K₂Tl₃F₅ (space group C2, monoclinic) by ML-DFT-r2SCAN → CBM effective mass 0.76 m_0
Pb₆CdSeO₁₀ (space group C222₁, orthorhombic) by ML-DFT-r2SCAN → CBM effective mass 0.92 m_0
La(OH)₂Br (space group P2₁/m, monoclinic) by ML-DFT-r2SCAN → CBM effective mass 2.28 m_0
Na₄HoTlO₄F₂ (space group Pmmn, orthorhombic) by ML-DFT-r2SCAN → CBM effective mass 0.49 m_0
LiGeO₂F (space group Pbca, orthorhombic) by ML-r²SCAN+rVV10 → CBM effective mass 0.53 m_0
Bi2CrSbS6 (space group P21/m) by ML-DFT-r2SCAN → CBM effective mass 0.94 m_0
Ni(As₂H₄)₃(AsO₃)₂ (space group P3̄c1, trigonal) by ML-r²SCAN+rVV10 → CBM effective mass 1.87 m_0
AlIn₃Ga₄Se₄S₄ (space group P422, tetragonal) by ML-DFT-r2SCAN → CBM effective mass 0.36 m_0
Na₂H₂P₂O₇ (space group Fddd, orthorhombic) by ML-DFT-r2SCAN → CBM effective mass 0.52 m_0
C₁₂H₁₀Cl₂CsN₂O₄ (space group P1̄, triclinic) by ML-r²SCAN+rVV10 → CBM effective mass 7.4 m_0
CsPaSb₂ (space group R3̄m, rhombohedral) by ML-r²SCAN+rVV10 → CBM effective mass 8.2 m_0
LaAuS₂ (space group P1, triclinic) by ML-r²SCAN+rVV10 → CBM effective mass 0.60 m_0